A fitted model's guesses for possibly hypothetical materials (not simulated directly)

Formula, Symmetry, Functional, E_form [eV per atom]
C5H8AgBrN2, "P-1, triclinic", ML-r2SCAN+rVV10, -0.11